# Properties predicted by machine learning (not calculations)

| Crystal | Space group | Case | Functional | Remark | Result |
|---|---|---|---|---|---|
| thorium vanadium oxide (Th$_{2}$V$_{2}$O$_{9}$) | P$\bar{3}$m1 | (0001) surface plane | ML-r2SCAN meta-GGA | - | ionization potential 7.76 eV |
| monolayer Bi2Se3 on Cr(110) | - | - | ML-r2SCAN+rVV10 with HSE06 band edges | this method failed a lab check | n-type SBH -0.47 eV |
| GaSeI$_{7}$ | Pc | - | ML-HSEsol | - | estimated bandgap 2.30 eV |
| amorphous Al46Mg33La17Si4 oxide | - | - | ML-r2SCAN meta-GGA | a learned potential made the glass | energy of formation per atom -3.15 eV/atom |
| (HfO$_{2}$)$_{0.582}$(Al$_{2}$O$_{3}$)$_{0.255}$(La$_{2}$O$_{3}$)$_{0.163}$ glass | - | - | ML-r2SCAN with HSE06's shift | a learned potential made the glass; this method failed a lab check | estimated Tauc gap 5.72 eV |
| strontium platinum gallium phosphide (Sr$_{2}$Pt$_{4}$Ga$_{3}$P) | P$\bar{4}$m2 | - | ML-r2SCAN meta-GGA | - | ω$_{p}$ 4.14 eV |
| Pr2RhSe | P63/mmc | - | ML-r2SCAN meta-GGA | 4f levels left out | estimated bandgap 0.00 eV |
| VFeSb (100)/cubic HfO$_{2}$ (111) interface | - | - | ML-r2SCAN+rVV10 with HSE06 band edges | - | valence band discontinuity ΔE$_{v}$ (positive if higher in VFeSb) 3.32 eV |
| Si$_{7}$Se$_{93}$ glass | - | - | ML-r2SCAN+rVV10 | a learned potential made the glass | E-modulus 11.4 GPa |
| LaScO3/Sr0.5Pb0.5TiO3 on KNb0.25Sb0.75O3(001) | - | - | an ML model of a dielectric-dependent hybrid + spin-orbit coupling | this method failed a lab check | valence band discontinuity ΔE$_{v}$ (positive if higher in LaScO$_{3}$) -0.95 eV |
| calcium praseodymium nickel phosphide (CaPr$_{2}$Ni$_{10}$P$_{8}$) | P321 | - | ML-r2SCAN meta-GGA | - | ω$_{p}$ 2.62 eV |
| As$_{54}$P$_{17}$Se$_{29}$ glass | - | - | ML-r2SCAN+rVV10 | a learned potential made the glass | gravimetric density 4.30 g/cc |